Learned estimates of DFT results for known or invented materials (not calculations).

hexagonal Hf4GaN2 (space group P6_3/mmc), neutral N vacancy (V_N), N-rich conditions | ML-r²SCAN | E_form: 4.33 eV
orthorhombic Sr2InN (space group Cmcm), neutral Sr vacancy (V_Sr), Sr-rich conditions | ML-r²SCAN | E_form: 3.14 eV
Ho3CBi (space group Pm-3m), neutral Ho vacancy, Ho-rich | ML-r²SCAN | E_form: 0.70 eV
tetragonal RuCd2GaTe4 (space group I-4), neutral Ru vacancy (V_Ru), Ru-rich conditions | ML-r2SCAN+rVV10 | E_form: -0.29 eV
tetragonal YMg5Ge (space group I4/mmm), neutral Ge vacancy (V_Ge), Ge-rich conditions | ML-r²SCAN | E_form: 2.23 eV
Ca3AuSi3 (space group C2/m), neutral Si vacancy, Si-rich | ML-r²SCAN | E_form: 1.81 eV
Sr2Au3P (space group Pmm2), neutral Au vacancy, Au-rich | ML-r²SCAN | E_form: 0.89 eV
orthorhombic SnS (space group Cmcm), neutral S vacancy (V_S), S-rich conditions | ML-r2SCAN+rVV10 | E_form: 2.24 eV
orthorhombic Ge2SeS (space group Pmc2_1), neutral S vacancy (V_S), S-rich conditions | ML-r2SCAN+rVV10 | E_form: 2.48 eV
tetragonal BaPbSeIF (space group P4/nmm), neutral F vacancy (V_F), F-rich conditions | ML-r²SCAN | E_form: 6.04 eV
orthorhombic DyAl2 (space group Cmmm), neutral Dy vacancy (V_Dy), Dy-rich conditions | ML-r²SCAN | E_form: 3.15 eV
tetragonal HgBr2 (space group I4_1/acd), neutral Hg vacancy (V_Hg), Hg-rich conditions | ML-r2SCAN+rVV10 | E_form: 2.77 eV
orthorhombic LaPdAs4 (space group Cmcm), neutral As vacancy (V_As), As-rich conditions | ML-r²SCAN | E_form: 0.52 eV
tetragonal Ti2TaN2 (space group I4/mmm), neutral N vacancy (V_N), N-rich conditions | ML-r²SCAN | E_form: 3.31 eV
ZrRuSi (space group P-62m), neutral Zr vacancy, Zr-rich | ML-r²SCAN | E_form: 3.99 eV
triclinic CsNaZr2Ti2N6 (space group P-1), neutral N vacancy (V_N), N-rich conditions | ML-r²SCAN | E_form: 3.38 eV
cubic Ca2Rh2O7 (space group Fd-3m), neutral Ca vacancy (V_Ca), Ca-rich conditions | ML-r²SCAN | E_form: 8.80 eV
NaAg3Al (space group Cmcm), neutral Na vacancy, Na-rich | ML-r²SCAN | E_form: 1.15 eV
Sc3RhPt2 (space group Cmcm), neutral Rh vacancy, Rh-rich | ML-r²SCAN | E_form: 2.03 eV
ZnCr2Se2S2 (space group F-43m), neutral Se vacancy, Se-rich | ML-r2SCAN+rVV10 | E_form: 3.30 eV
C14 Laves phase ZrRe2, neutral Re vacancy (V_Re), Re-rich conditions | ML-r²SCAN | E_form: 3.18 eV
monoclinic MoO3 (space group C2), neutral Mo vacancy (V_Mo), Mo-rich conditions | ML-r²SCAN | E_form: 11.42 eV
triclinic Cd3Hg7In4Se15 (space group P1), neutral Cd vacancy (V_Cd), Cd-rich conditions | ML-r2SCANh | E_form: 2.20 eV
Au2P7 (space group C2/m), neutral P vacancy, P-rich | ML-r²SCAN | E_form: 1.47 eV